Estimates for ideal, clean interfaces

We ran surrogate r2SCAN+rVV10 on a film of cubic HoTl(111) on tetragonal InGaSb2(100) [zincblende (110)] (remark: this method failed a lab check: work of separation) and found that its work of separation (WoS) is 1.68 J/m². We ran surrogate r2SCAN+rVV10 on a film of cubic ScS(100) on C15 HfMo2(110) and found that its work of separation (WoS) is 2.33 J/m². We ran surrogate r2SCAN+rVV10 on a film of tetragonal MoSi2(110) on fluorite-type NiSi2(111) and found that its work of separation (WoS) is 2.42 J/m². We ran surrogate r2SCAN+rVV10 on a film of cubic Co2MnSi(110) on fluorite-type PtIn2(110) and found that its work of separation (WoS) is 2.65 J/m². We ran surrogate r2SCAN+rVV10 on a film of monoclinic Ni3Sn4(001) on cubic SrMg(111) and found that its work of separation (WoS) is 1.77 J/m². When a film of cubic ZrRu(100) on rhombohedral NiS(11-20) is calculated with surrogate r2SCAN+rVV10, the work of separation (WoS) is 3.51 J/m². We ran surrogate r2SCAN+rVV10 on Fm-3m Ir(100) on I4/mmm TiAl3(001) and found that its work of separation (WoS) is 6.25 J/m². We ran surrogate r2SCAN+rVV10 on Na(110) on CoSi(001) (FeSi structure) (remark: this method has passed no lab check, and failed one on pairs that react) and found that its interfacial cleavage energy is 1.4 J/m². When Fd-3m PrPt2(110) on Fm-3m LuS(100) is calculated with surrogate r2SCAN+rVV10, the work of separation (WoS) is 2.27 J/m². We ran surrogate r2SCAN+rVV10 on a film of ZrSi2-type HfGe2(001) on orthorhombic LaGaO3(001) (remark: this method failed a lab check: work of separation) and found that its work of separation (WoS) is 1.3 J/m². When P4/mmm TiAl(101) on C2/m NbAs2(10-1) is calculated with surrogate r2SCAN+rVV10, the work of separation (WoS) is 2.39 J/m². We ran surrogate r2SCAN+rVV10 on a film of CsCl-type LiTl(110) on fcc Ag(111) and found that its work of separation (WoS) is 1.53 J/m².